1. YAg(110) (Pm3̄m)/Au(111) (Fm3̄m): ML-r²SCAN+rVV10 (remark: this method failed a lab check) work of separation W_sep 2.94 J/m²
2. Ti₂O(011̄1) (P3̄m1)/RbYS₂(101̄4) (R3̄m): ML-r²SCAN+rVV10 (remark: this method failed a lab check) work of separation W_sep 0.99 J/m²
3. TiSi(110) (Pnma)/NdPdBi(110) (F4̄3m): ML-r²SCAN+rVV10 (remark: this method failed a lab check) work of separation W_sep 1.91 J/m²
4. CaS(100) (Fm3̄m)/CoAsS(010) (Pca2₁): ML-r²SCAN+rVV10 (remark: this method failed a lab check) work of separation W_sep 0.60 J/m²
5. YCo₅(0001) (P6/mmm)/MnAl(001) (P4/mmm): ML-r²SCAN+rVV10 (remark: this method failed a lab check) work of separation W_sep 4.57 J/m²
6. Pm-3m TmMg(110) on Fm-3m RbBr(100): ML-r²SCAN+rVV10 (remark: this method failed a lab check) work of separation W_sep 0.33 J/m²
7. Al(111) (Fm3̄m)/BaSnO₃(110) (Pm3̄m): ML-r²SCAN+rVV10 (remark: this method failed a lab check) work of separation W_sep 2.05 J/m²
8. Ti₂AlC(0001) (P6₃/mmc)/PtGeSe(010) (Pca2₁): ML-r²SCAN+rVV10 (remark: this method failed a lab check) work of separation W_sep 3.47 J/m²
9. PbSe(110) (Fm3̄m)/Ti₂GaC(0001) (P6₃/mmc): ML-r²SCAN+rVV10 (remark: this method failed a lab check) work of separation W_sep 3.10 J/m²
10. NbC(100) (Fm3̄m)/YSb(100) (Fm3̄m): ML-r²SCAN+rVV10 (remark: this method failed a lab check) work of separation W_sep 1.13 J/m²
11. Al(100) (Fm3̄m)/BaCO₃(100) (Pnma): ML-r²SCAN+rVV10 (remark: this method failed a lab check) work of separation W_sep 0.56 J/m²
12. Pm-3m KMgF3(100) on Im-3m W(110): ML-r²SCAN+rVV10 (remark: this method failed a lab check) work of separation W_sep 0.78 J/m²
13. MgCl₂(0001) (P3̄m1)/CdSe(101̄0) (P6₃mc), coincidence cell 2: ML-r²SCAN+rVV10 (remark: this method failed a lab check) work of separation W_sep 0.16 J/m²
14. Ba₃V₂O₈(011̄2) (R3̄m)/SrZrN₂(101̄4) (R3̄m), coincidence cell 2: ML-r²SCAN+rVV10 (remark: this method failed a lab check) work of separation W_sep 0.77 J/m²
15. C2/m Ni3Sn4(100) on Fd-3m Si(110), fit 2: ML-r²SCAN+rVV10 (remark: this method failed a lab check) work of separation W_sep 2.75 J/m²
16. LaCu₂(101̄0) (P6/mmm)/PbI₂(100) (Pnma): ML-r²SCAN+rVV10 (remark: this method failed a lab check) work of separation W_sep 1.24 J/m²
17. SrHg(100) (Pm3̄m)/CdP₂(100) (Pna2₁): ML-r²SCAN+rVV10 (remark: this method failed a lab check) work of separation W_sep 1.14 J/m²
18. Ba₃Nb₂O₈(011̄2) (R3̄m)/LuNiSb(100) (F4̄3m): ML-r²SCAN+rVV10 (remark: this method failed a lab check) work of separation W_sep 1.15 J/m²
19. PtSn(101̄0) (P6₃/mmc)/ZnAl₂Te₄(001) (I4̄), coincidence cell 3: ML-r²SCAN+rVV10 (remark: this method failed a lab check) work of separation W_sep 0.90 J/m²
20. BaTiF₆(112̄0) (R3̄m)/MgPdF₆(0001) (R3̄): ML-r²SCAN+rVV10 (remark: this method failed a lab check) work of separation W_sep 0.59 J/m²
21. LaOCl(001) (P4/nmm)/LiAlSi(100) (F4̄3m): ML-r²SCAN+rVV10 (remark: this method failed a lab check) work of separation W_sep 0.43 J/m²
22. P4/nmm LaSF(001) on Fm-3m Cs2PbCl6(110): ML-r²SCAN+rVV10 (remark: this method failed a lab check) work of separation W_sep 0.33 J/m²
23. Y₂Si₂O₇(110) (C2/m)/PbF₄(001) (I4/mmm): ML-r²SCAN+rVV10 (remark: this method failed a lab check) work of separation W_sep 0.94 J/m²
24. Fd-3m LaRh2(111) on Fm-3m Au(111): ML-r²SCAN+rVV10 (remark: this method failed a lab check) work of separation W_sep 2.71 J/m²